Please note that all values here are machine-learned estimates of the indicated method's results, not actual calculations or measurements. Some random noise has been added.

Based on ML-r2SCAN+rVV10, the work of separation (relaxed, with the impurity staying on whichever surface gives the lower energy) for Ni(001) in contact with B-type pentoxide-type Nb2O5(110) across an interface containing an amount of F equivalent to 0.83 ML (remark: this method failed a lab check: a work of adhesion's change between two substrates) is estimated at about 0.4 J/m2.
Note that the ML-r2SCAN relaxed separation work for an interface holding B impurities at 8.3e14 cm⁻² between Sb(0001) and A-type sesquioxide-type La2O3(0001) (remark: not checked against measurements) is 0.58 J/m2.
The work of separation after relaxation obtained with ML-r2SCAN+rVV10 for a layer of In(101) on a substrate of 4H-type SiC(11-20) with 8.4 atoms/nm² of Cl sandwiched between them (remark: this method failed its lab check) is 1.5 J/m2.
Method: ML-r2SCAN+rVV10; property: work of separation (relaxed separated slabs minus the joined interface, per unit area, with the impurity on its preferred side); structure: the Ir(111)/Ti-ended Mn5Si3-type Ti5Si3(10-11) boundary decorated with 7.4 atoms of Cr per square nanometre (remark: this method has passed no lab check, and failed one on pairs that react); value: about 5.2 J/m².
Within ML-r2SCAN, the relaxed work of separation (cost per unit area of detaching the film, with the impurity on the more favourable face) for the Au(111)/scheelite-type SrMoO4(001) stack with C at 1.07 monolayer coverage between the layers (remark: not checked against measurements) comes to about 0.0 J/m².
With ML-r2SCAN+rVV10, the relaxed interfacial work of separation for the Al3Sc(111)/HfSi(210) (FeB structure) interface with C impurities at 5.7e14 cm⁻² (remark: this method has passed no lab check, and failed one on pairs that react) is 2.9 J/m².
For a system consisting of the Ni(001)/rock salt-type SrO(001) junction incorporating 1/4 ML of Cl (remark: this method failed a lab check: a work of adhesion's change between two substrates), the ML-r2SCAN+rVV10 work of separation is about 0.70 J/m2.
Our ML-r2SCAN+rVV10 estimate of the work of adhesion (energy per area to part the interface into relaxed surfaces, leaving the impurity where the energy is lower) for the Li(110)/Nb-ended aluminium diboride-type NbB2(0001) interface after the addition of 8.4 H atoms per square nanometre (remark: this method has passed no lab check, and failed one on pairs that react) is 2.0 J/m².
Turning to the Pb(111)/scheelite-type HfGeO4(112) interface with 0.62 ML of Mn (remark: this method failed a lab check: a work of adhesion's change between two substrates), the ML-r2SCAN+rVV10 interfacial work of separation (both surfaces relaxed, impurity retained by the one that binds it more strongly) amounts to 1.4 J/m².
With exchange and correlation described by ML-r2SCAN+rVV10, the film-substrate work of separation (including relaxation, with the impurity remaining on the surface where it is more stable) for an interface holding 2.0e14 atoms/cm² of S between RuAl(110) and Re-ended ReB2(0001) (rhenium diboride structure) (remark: this method has passed no lab check, and failed one on pairs that react) is 3.5 J/m2.
Next is a layer of Au(111) on a substrate of La2O3(0001) (A-type sesquioxide structure) with H at 9.6 atoms per nm² sandwiched between them (remark: not checked against measurements), where ML-r2SCAN puts the relaxed work of separation at about 0.5 J/m².
System: the Au(001)/W2C(101) (ζ-Fe2N structure) boundary decorated with a sheet density of 9.4e14 P atoms per cm² (remark: not checked against measurements); functional: ML-r2SCAN; relaxed separation work: 0.98 J/m².
Checked the ML-r2SCAN+rVV10 film-substrate work of separation (including relaxation, with the impurity remaining on the surface where it is more stable) for W(110) bonded to B-ended Mo2B(001) (CuAl2 structure) with 13.1 atoms of Cl per square nanometre in between (remark: this method has passed no lab check, and failed one on pairs that react) and got about 1.38 J/m².
We report the ML-r2SCAN+rVV10 relaxed interfacial work of separation for a film of Cu(111) on bixbyite-type Y2O3(110) with 3.8 atoms/nm² of C at the interface (remark: this method failed a lab check: a work of adhesion's change between two substrates) as 1.35 J/m2.
Property: separation energy per unit area (after relaxation, impurity kept on the side that minimizes the energy); system: the Ba(110)-on-N-ended Ti3AlN(001) (antiperovskite structure) interface carrying 10.4 S atoms per square nanometre (remark: not checked against measurements); ML-r2SCAN value: 1.2 J/m².
